Properties predicted by machine learning for real and hypothetical materials (not first-principles results):

[ML-HSE06 hybrid DFT] Br19CoCuI3Mn3Tc3 (Pmmn): predicted bandgap energy = 1.63 eV